yeah Li$_{2}$Ge$_{5}$Pd$_{3}$ (Ibam, #72) has an ML-estimated melting point of 960 K

yeah the cadmium strontium fluoride Cd$_{0.7}$Sr$_{0.3}$F$_{2}$ has an ML-estimated melting point of 1500 K